Machine-learning estimates, not calculations

| compound | functional | work of separation [J/m²] |
|---|---|---|
| orthorhombic V2B3 (010)/A15 Nb3Au (111) | surrogate r2SCAN+rVV10 | 4.81 |